Task: estimate the ML-r2SCAN+rVV10 result for melt-quenched amorphous tin hafnium germanium oxide (Sn0.68Hf0.16Ge0.16O2) (remark: a learned potential made the glass).
Answer: mass density 6.68 g/cm3

Q: What does ML-r2SCAN+rVV10 give for K2NaZn2H5C4O14 (space group P21/c)?
A: The ΔEf is -1.58 eV per atom.

Task: estimate the ML-DFT (r2SCAN) result for Ra3NF3 (space group P212121) (at 300 K).
Answer: monoisotopic lattice thermal conductivity 1.18 W/m-K

Task: estimate the ML-DFT (r2SCAN) result for melt-quenched amorphous SiMgON (24.2 at.% Si, 19 at.% Mg, 35.8 at.% O and 21 at.% N) (remark: a learned potential made the glass).
Answer: predicted bandgap with tail states 3.23 eV